# Output of a DFT surrogate for possibly hypothetical materials (not simulated directly)

Q: What does ML-r²SCAN give for tetragonal CrW2 (I4/mmm)?
A: The compression modulus is 299 GPa.

Q: What does ML-r2SCAN+rVV10 give for CaMnGa2 (P-3m1)?
A: The compression modulus is 56 GPa.

Task: estimate the ML-r²SCAN result for hexagonal Be3GaV3B2 (P-62m).
Answer: compression modulus 188 GPa

Q: What does ML-r2SCAN+U give for triclinic IrMnMgO6 (P1)?
A: The compression modulus is 152 GPa.